# Output of a DFT surrogate for materials that may not exist

ML-DFT-r2SCAN run on AgGe2Sb3 [Cc, no. 9], (001) face finished: surface energy per unit area = 0.47 J/m^2
ML-DFT-HSE06 run on Na3AcOs2Sn2O12 [Pn-3] finished: estimated energy gap = 2.14 eV
ML-r2SCAN with HSE06 band edges run on SrSnO3 [I4/mcm, no. 140], vanadium on the Sr site (remark: further charges may be stable) finished: acceptor ionization energy (0/−1) = 3.76 eV
ML-DFT-r2SCAN run on crystalline Ta3Mo on amorphous HfO2 (remark: a learned potential made the glass; this method failed a lab check) finished: effective work function (EWF) = 3.80 eV
ML-r2SCAN+rVV10 run on C8H5Br6NO4S2 [Fdd2, no. 43] finished: effective mass of electrons = 7.4 mₑ
ML-DFT-r2SCAN run on UPS [P4/nmm, no. 129], U–S antisite pair, charge: 0 finished: close anti-site pair energy = 7.11 eV
ML-DFT-r2SCAN run on Nd2NiGeO6 [P21/c, no. 14], (100) face, from the bulk band edges (remark: 4f levels left out) finished: ionisation energy = 6.03 eV
ML-r2SCAN+rVV10 run on amorphous Al54La46 oxide (remark: a learned potential made the glass) finished: formation energy per atom (E_form) = -3.49 eV/atom
ML-DFT-r2SCAN run on LiCa2CuSeS2 [R-3m] finished: estimated energy gap = 1.96 eV
ML-r2SCAN+rVV10 run on K2Sr8Sc2P5Pb2Br13 [P-31c] finished: effective mass of a hole (m*h) = 1.11 mₑ
ML-SCAN run on Mg2SeS [Pmmn] finished: estimated energy gap = 2.98 eV
ML-DFT-r2SCAN run on Ba2Ca6AsP3Au4 [Amm2, no. 38], at a temperature of 300 K finished: lattice thermal conductivity κ_pure of isotopically pure material = 1.28 W/m·K
ML-r2SCAN+rVV10 with HSE06 band edges run on Imm2 Cu2SnTe3(010) on I-42d ZnSiAs2(110) (remark: this method failed a lab check) finished: Ec − EF at the interface = 1.15 eV
ML-r2SCAN+rVV10 run on KCuSe2 [P21/c, no. 14] finished: estimated energy gap = 0.76 eV
ML-DFT-PBEsol run on YThN2 [P4/mmm, no. 123] finished: room-temperature resistivity = 12.4 micro-ohm cm
ML-r2SCAN with hybrid band edges run on amorphous Sm0.6Ti0.4O1.4 on 4H-SiC (remark: a learned potential made the glass; this method failed a lab check; 4f levels left out) finished: conduction-edge offset (Sm0.6Ti0.4O1.4 relative to 4H-SiC) = -0.12 eV